Surrogate-model predictions

Within ML-predicted r2SCAN+rVV10, a film of hexagonal Co (0001) on InTe (100) is found to have an ideal work of separation (W_sep) of 1.8 J/m^2.

a film of Hf (0001) on TaRu (101) was studied in ML-predicted r2SCAN+rVV10, where its ideal work of separation (W_sep) equals 4.4 J/m^2.